Estimates, from a fitted model

# ML-estimated elastic constant C12 [GPa]; ML-estimated thermal conductivity [W/(m K)]; ML-estimated linear thermal expansion coefficient [10⁻⁶/K]; ML-estimated Debye temperature [K]; ML-estimated volume per atom [Å³]
phosphorus mononitride (PN), 21.7 48.0 10 528 13.00
ZrFe1.41Co0.59, 101 14.2 10 404 14.60
In0.98Si0.02, 32.8 55 30 115 26.1
HfHg0.35Sn1.65, 69 12.2 13 235 22.3
CsI3Mg, 8.7 0.465 37 111 41.1
Zr0.96Te0.04Br2.87, 8.2 0.97 27 149 31.5
ordered Cs0.5Rb0.5Cl, 7.9 0.92 42 165 35.8
OCu3, 76 2.63 14 293 12.55
Ta0.1N0.9, 25.6 3.63 24 234 14.97
HoMn2B2C, 94 10.7 10 520 10.90
Ho2Se2O7, 45.2 2.72 12 338 13.91
PbS0.13Se0.87, 17.3 1.33 20 167 28.4
InC2, 110 42.5 11 314 14.55
Al2SeS5, 11.3 2.17 16 268 22.4
Mo3Ga7, 103 4.36 11 403 15.57
Rh3Sn, 174 21.2 11 314 15.06